Surrogate-model predictions

According to ML-estimated r2SCAN+rVV10, a hexagonal Ta2GaC(0001)/tetragonal CuBSe2(101) junction (remark: this method failed a lab check: work of separation) has a separation work of 2.8 J/m^2. According to ML-estimated r2SCAN+rVV10, a cubic NbO(110)/δ-NbN(100) junction has a separation work of 1.9 J/m^2. At the ML-estimated r2SCAN+rVV10 level, P3121 GeO2(10-11) on I4/mmm Sr4As2O(001) shows a separation work of 1.7 J/m^2. According to ML-estimated r2SCAN+rVV10, C2/m CoGe(001) on Fm-3m Ca(110) has a separation work of 2.5 J/m^2. At the ML-estimated r2SCAN+rVV10 level, Cmcm InI(010) on F-43m GaN(110) shows a separation work of 0.8 J/m^2. At the ML-estimated r2SCAN+rVV10 level, P21/m TaS3(10-1) on I4/mcm Co2B(101) shows a separation work of 1.5 J/m^2. According to ML-estimated r2SCAN+rVV10, P-6m2 ZrTe(11-20) on Pnma ZrPtGe(101) has a separation work of 2.1 J/m^2. At the ML-estimated r2SCAN+rVV10 level, Fm-3m ScB12(110) on P63/mmc Ti(10-11) shows a separation work of 5.7 J/m^2. At the ML-estimated r2SCAN+rVV10 level, a tetragonal Ti5Te4(110)/orthorhombic Cu3Sn(100) junction shows a separation work of 1 J/m^2. At the ML-estimated r2SCAN+rVV10 level, a chalcopyrite MgGeAs2(001)/trigonal SrMg2Bi2(0001) junction shows a separation work of 0.9 J/m^2. At the ML-estimated r2SCAN+rVV10 level, a hexagonal Mg(0001)/rhombohedral Bi2Te2Se(0001) junction (remark: this method failed a lab check: work of separation) shows a separation work of 0.5 J/m^2. At the ML-estimated r2SCAN+rVV10 level, Fm-3m Pt(111) on Fd-3m LiGa(111) shows a separation work of 2.8 J/m^2. According to ML-estimated r2SCAN+rVV10, a rhombohedral Al4C3(0001)/tetragonal AlGaAs2(001) [zincblende (100)] junction has a separation work of 0.7 J/m^2. At the ML-estimated r2SCAN+rVV10 level, a cubic NdSe(100)/cubic FeRh(110) junction shows a separation work of 2.1 J/m^2. At the ML-estimated r2SCAN+rVV10 level, a hexagonal Ti5Si3(10-10)/rhombohedral BaSnF6(01-12) junction (remark: this method failed a lab check: work of separation) shows a separation work of 3.7 J/m^2. At the ML-estimated r2SCAN+rVV10 level, Im-3m Cr(100) on Immm RbO(001) (remark: this method failed a lab check: work of separation) shows a separation work of 0.3 J/m^2.